Estimates, from a fitted model

For each compound: ML-estimated fusion temperature [kelvin]; ML-estimated Young's modulus [GPa]
Yb₃TaPd₆ 1530 108
SrLiCa₂SmF₁₀ 1251 84
Cs3P 752 13.6
SBr₄ (P31c) 294 11.9
ZrSb (Cmcm) 1937 140
Ni₃Bi₂ (C2/c) 1019 92
Co2O 1550 121
K2MgSn5O12 1732 142
MnPSeO₂ 1138 61
Rb3EuCl6 979 19.1
Tl₂Ge(AsS₃)₂ 710 30.5
In2FeTe4 1029 39.6
Cu₂Se₅ 686 51
Rb₃LaH₆ 886 27.5
Nb₄.₆₂₆₉Ta₀.₁₄₃₁Te₄ (I4/m) 1766 110
Ca₃CrO₆ 1618 87
RhGe₆ 830 120
CsS2 718 14.7
Nb₃Sb₂ 1936 147
Tc₃Bi 1529 147
FePt₂Mo 1917 314
ZrSi₃ 1726 234
Y5C3 1985 81
Co2O3 1777 295